1. P-6m2 TaN(10-10) on P4/nmm LaOBr(001): ML-r2SCAN+rVV10 (remark: this method failed a lab check) work of separation 0.24 J/m²
2. rhombohedral GeTe(112̄0)/Mo(100) junction, coincidence cell 2: ML-r2SCAN+rVV10 (remark: this method failed a lab check) work of separation 3.22 J/m²
3. P6222 NbSi2(0001) on P63mc ZnO(11-20): ML-r2SCAN+rVV10 (remark: this method failed a lab check) work of separation 2.05 J/m²
4. NaYS₂(101̄4)/Ba₃P₄(110) junction: ML-r2SCAN+rVV10 (remark: this method failed a lab check) work of separation 0.55 J/m²
5. YB₆(110)/SrGa₄(112) junction: ML-r2SCAN+rVV10 (remark: this method failed a lab check) work of separation 1.94 J/m²
6. Amm2 BaTiO3(100) on P-6m2 NbN(10-10), fit 2: ML-r2SCAN+rVV10 (remark: this method failed a lab check) work of separation 1.39 J/m²
7. Pm-3m ScF3(100) on I-42d CuBSe2(101): ML-r2SCAN+rVV10 (remark: this method failed a lab check) work of separation 0.44 J/m²
8. LuNiSb(110)/ZnO(0001)A junction: ML-r2SCAN+rVV10 (remark: this method failed a lab check) work of separation 2.42 J/m²